Machine-learning estimates for real and hypothetical materials (not simulated directly).

Mo2MnO6 in P-31m, trigonal, neutral oxygen monovacancy, O-rich by ML-r2SCAN => defect formation energy 4.23 eV
SnAuEu2 in P4/mmm, tetragonal, neutral gold monovacancy, Au-rich by ML-r2SCAN => defect formation energy 1.53 eV
AlAu2N3 in I-4m2, tetragonal, neutral nitrogen monovacancy, N-rich by ML-r2SCAN+rVV10 => defect formation energy 0.65 eV
GeTe in R3m, neutral Ge vacancy, Ge-rich by ML-r2SCAN => defect formation energy 0.13 eV